# Learned estimates of DFT results for known or invented materials (not calculations)

At the ML-r2SCAN with HSE06 band edges level, the interface between Mg and AlGaN2(10-10) (remark: this method failed a lab check) shows a φBn of 2.06 eV.
At the ML-r2SCAN with HSE06's shift level, amorphous 95.8TiO2–4.2Y2O3 (mol%) (remark: a learned potential made the glass; this method failed a lab check) shows a predicted Tauc optical gap of 4.04 eV.
At the ML-r2SCAN meta-GGA level, PdH on AlN(10-10) shows a γ_int of 1.31 J m-2.
According to ML-r2SCAN+rVV10, bismuth telluride in Fddd has a predicted band gap Eg of 0.58 eV.
At the ML-r2SCAN and r2SCAN+rVV10 level, Sr7Mg8HgS16 in Cm shows a static k value of 13.5.
According to ML-r2SCAN meta-GGA, a neutral Pd vacancy defect in MgPdAu in Cm (in the palladium-rich limit) has a ΔEf of 1.12 eV.
According to ML-r2SCAN meta-GGA, Cr5Co8Ga3 in Pm-3m has a ΔHf of -0.07 eV atom⁻¹.
According to ML-HSE06 hybrid DFT, C12H12N2O16Yb2 in P-1 has a predicted band gap Eg of 4.23 eV.
At the ML-HSE06 + spin-orbit coupling level, Si0.375Ge0.5625Sn0.0625/Si, strained to Si0.875Ge0.125 (001) (remark: this method failed a lab check) shows a valence-band offset (Si0.375Ge0.5625Sn0.0625 minus Si) of 0.76 eV.
At the ML-r2SCAN meta-GGA level, Ba3SrPd8 in R3m shows a ΔHf of -0.60 eV atom⁻¹.
At the ML-HSE06 hybrid DFT level, Hg2Pt3Bi in P-3m1 shows a predicted band gap Eg of 0.00 eV.
According to ML-r2SCAN meta-GGA, Mo59Zr24Co8Si9 amorphous alloy (remark: a learned potential made the glass) has a gravimetric density of 8.41 g cm⁻³.